# Predictions of a model fitted to DFT for real and hypothetical materials (not calculations)

Formula	Symmetry	System	Method	Remark	Result
Ca2 Cu1 Mg1	No. 123	(110)-oriented surface	ML-DFT (r2SCAN)	-	workfunction 2.97 eV
Ag3 S1 Se3 Ta1	No. 160	-	ML-r2SCAN+rVV10	-	mh* 0.75 m₀
As1 Hg3 Li7 S5 Sb2	No. 44	-	ML-r2SCAN+rVV10	-	electron effective mass m* 0.252 m₀
C₃H₅N₅	No. 14	antimony substituting for carbon (Sb_{C})	ML-r2SCAN with HSE06 band edges	further charges may be stable	(0/−) level relative to the valence band maximum 2.81 eV
Ga2 P4 Sn1 Zn1	No. 31	(110)-oriented surface	ML-DFT (r2SCAN)	-	VBM depth below vacuum 5.46 eV
metallic rhodium (Rh)	-	dilute Zr solute	ML-DFT (r2SCAN)	-	solution enthalpy referenced to the pure solute element -2.34 eV
Ir1 Ru1 Si4	No. 166	-	ML-DFT (r2SCAN)	-	intrinsic resistivity at 300 K 19.8 μΩ·cm
Sr₀.₅Pb₀.₅TiO₃–La₀.₅Bi₀.₅Al₀.₂₅Sc₀.₇₅O₃ heterointerface, pseudomorphic on NaNbO₃(001)	-	-	an ML model of a dielectric-dependent hybrid+SOC	this method failed a lab check	valence band step from La₀.₅Bi₀.₅Al₀.₂₅Sc₀.₇₅O₃ to Sr₀.₅Pb₀.₅TiO₃ 0.30 eV
Mo3 P10 Pb3 Zn6	No. 42	-	ML-DFT (r2SCAN)	-	plasma frequency ωp 1.46 eV
melt-quenched amorphous Se₀.₄₈Sb₀.₃₁S₀.₁₁Si₀.₁	-	-	an ML model of a learned potential	-	specific mass 4.42 g/cm^3
ordered GaSb₀.₅P₀.₅	No. 122	Ga and Sb on each other's sites, charge: 0	ML-r2SCAN+rVV10	-	ΔE for site exchange of a nearby atom pair 1.67 eV
CoNi6Ba	Fm-3m	(100) surface	ML-DFT (r2SCAN)	-	surface energy 0.94 J/m^2
Ag1 Br8 Ce1 Mn1 Rb2	No. 225	-	ML-r2SCAN+U	-	formation energy per atom -1.66 eV/atom
Ga2WN4	P63/mmc	-	ML-DFT (r2SCAN)	-	formation energy per atom -0.26 eV/atom
melt-quenched amorphous silicon boron zirconium oxynitride (Si₀.₄₉B₀.₂₈Zr₀.₂₃O₀.₈₅₄N₀.₆₇₁)	-	-	ML-r2SCAN+rVV10	a learned potential made the glass	E_form -2.12 eV/atom
As3 Ca1 K1 Na1 Nb1	No. 62	temperature: 300	ML-DFT (r2SCAN)	-	isotropic average of the lattice thermal conductivity tensor at 300 K without isotopic disorder (phonon Boltzmann equation, r2SCAN meta-GGA) 1.31 W/m·K
Ga2 Ge1 O5	No. 63	hydrogen in an interstitial position (Hᵢ), growth conditions giving the lowest defect formation energy	ML-r2SCAN with HSE06 band edges	further charges may be stable	energy of defect formation with the Fermi level at the gap centre -0.02 eV
N2 O7 W1	No. 4	-	ML-r2SCAN+rVV10	-	electron effective mass m* 4.3 m₀
sperrylite (platinum diarsenide)	-	-	ML-DFT (r2SCAN)	without LO-TO splitting	highest Γ-point phonon frequency 277 1/cm
Pd2Bi	I4/mmm	-	ML-r2SCAN+rVV10	-	predicted E_gap 0.00 eV
film of RbBr(100) on SrO(100)	-	-	ML-r2SCAN+rVV10 with HSE06 band edges	-	valence band step from SrO to RbBr -1.64 eV
melt-quenched amorphous Zr₀.₇₁Lu₀.₂₉O₁.₈₆	-	-	ML-r2SCAN+rVV10	a learned potential made the glass	E_form -3.72 eV/atom
film of trigonal Si₃N₄(101̄0) on RuSi(110)	-	-	ML-r2SCAN+rVV10 with HSE06 band edges	-	valence band step from RuSi to Si₃N₄ -1.99 eV
P1 Sb31 Sc32	No. 44	-	ML-HSE06+D3	-	formation energy per atom -1.08 eV/atom